Within ML-r2SCAN, V₄CuGa₃ (space group P4̄m2, tetragonal) is found to have a net moment of 0.00 μB per atom.

BaAu₃Ti₃ (space group Pmmn, orthorhombic) was studied in ML-r2SCAN, where its interband ε2 (1 eV) equals 32.

Within ML-r2SCAN+rVV10 shifted to the HSE06 gap, RbLuMgS₃ (space group Cmcm, orthorhombic) is found to have a refractive index at 589 nm of 2.1.

Within ML-r2SCAN, Rh3Pb2O2 (space group R-3m) is found to have an interband ε2 (0.5 eV) of 40.

CuMnF₃ (space group R3̄c, rhombohedral) was studied in ML-r2SCAN+U, where its lead of parallel spins over the best other order equals -12 meV per magnetic atom.

RbNa₈Hg₄ (space group I4/mmm, tetragonal) was studied in ML-r2SCAN, where its highest plasma frequency equals 3.8 eV.

Within ML-r2SCAN, Ca₂PbGe₂ (space group P4/mbm, tetragonal) is found to have a density of 5.7 g/cm³.

La₂Ir₄AuGe₃ (space group P4̄m2, tetragonal) was studied in ML-r2SCAN, where its permittivity at 633 nm (ε2) equals 20.

Within ML-r2SCAN+rVV10, amorphous 53.6Al₂O₃-25Y₂O₃-21.4SiO₂ (mol%) (remark: a learned potential made the glass) is found to have a mean coordination of the cations of 5.0.

Within ML-r2SCAN, Si₂NiIr₂Pd (space group Pmc2₁, orthorhombic) is found to have a lowest plasmon of 22 eV.

Within ML-HSE06, Mg5Sb4S15 (space group P1) is found to have an estimated least direct gap of 2.4 eV.

Within ML-r2SCAN, Ba₄CuCo (space group P2₁/c, monoclinic) is found to have a states at Fermi level of 0.6 per eV per atom.

GaPaI6 (space group C2/m) was studied in ML-r2SCAN+rVV10, where its elastic constant (C13) equals 7 GPa.

Within ML-r2SCAN, RaPtH₆ (space group P3₁12, trigonal) is found to have a density of 6.5 g/cm³.

Within ML-r2SCAN + SOC, Rb₂NaCaBr₅ (space group Cmc2₁, orthorhombic) is found to have a conduction spin splitting of 0 meV.

Within ML-r2SCAN+rVV10, Y₂Se₂S (space group Cmcm, orthorhombic) is found to have a hole density of states mass of 0.7 m_e.